Estimates, from a fitted model

For each compound: ML-estimated E_g^dir [eV]; ML-estimated volume modulus [GPa]; ML-estimated average atomic volume [Å³]; ML-estimated band gap [eV]
CaSe3 | 1.7 36.0 25.0 1.47
Si$_{0.046}$Ge$_{0.945}$Sb$_{0.0076}$P$_{0.0013}$ | 0.9 72 22.7 0.72
Ce$_{2}$Ag$_{2}$BI$_{5}$Br$_{6}$ | 2.3 15.9 34.1 2.80
chromium iron nickel oxide (CrFeNiO$_{4}$) | 2.3 181 10.22 1.91
Co0.1Mn0.9V2O6 | 1.4 79 11.71 1.33
B$_{4}$P$_{4}$Pd | 1.7 147 12.42 1.55
BiTe$_{0.06}$Se$_{0.94}$Br | 1.5 24.5 29.4 1.42
NaTbO2 | 5.8 95 14.04 5.56
K1.25Rb0.75PtCl6 | 3.2 14.4 26.8 2.02
CsSb(PS$_{3}$)$_{2}$ | 2.8 17.3 26.4 2.85
TaRhSn | 2.2 167 19.18 1.37
MgNa0.7Cs0.3As | 1.8 30.5 25.8 1.20
molybdenum rhenium selenide (Mo$_{0.98}$Re$_{0.02}$Se$_{2}$) | 1.4 46.0 20.1 1.43
GeS0.31Se0.69 | 1.3 37.8 22.1 1.30
N$_{2}$WO$_{7}$ | 4.1 19.9 13.42 3.92
ytterbium aluminum telluride (Yb$_{4}$AlTe$_{7}$) | 0.66 41.8 31.8 0.80
Sr2TaSbO6 | 3.5 105 14.55 3.18
LiMn3Te3 | 1.4 27.0 25.8 1.48
Sr0.8Mg0.2Te | 2.8 37.8 34.5 3.08
Mo0.4W0.6Se2 | 1.5 47.5 20.3 1.57
Hf$_{3}$Tl$_{14}$Ga$_{2}$SeS$_{15}$ | 1.8 26.5 26.4 1.75
strontium lithium oxide (SrLi$_{2}$O$_{4}$) | 4.4 67 11.23 3.85
barium yttrium copper selenide (BaYCuSe$_{3}$) | 2.2 49.2 25.6 2.01
Na$_{3}$BF$_{6}$ [P-31c, no. 163] | 10.0 36.8 12.16 9.37
potassium europium iodide (KEuI$_{3}$) | 3.1 15.4 43.7 2.69
bismuth chromium manganese oxide (BiCr$_{0.09}$Mn$_{0.91}$O$_{3}$) | 1.2 95 12.50 1.10
DyHg$_{3}$Se$_{2}$Br$_{3}$Cl$_{2}$ | 2.9 23.0 29.0 2.47
Cs$_{2}$CuSeS | 2.3 18.0 34.9 2.02
strontium holmium silver telluride (SrHoAgTe$_{3}$) | 1.5 40.0 30.3 1.47
zinc chromate (ZnCrO$_{4}$) | 3.0 77 12.48 2.31
gallium nickel selenide (Ga$_{2}$NiSe$_{4}$) | 1.2 39.1 22.4 1.17
Ca$_{3}$ZrAsIN$_{2}$ | 1.9 62 21.5 1.61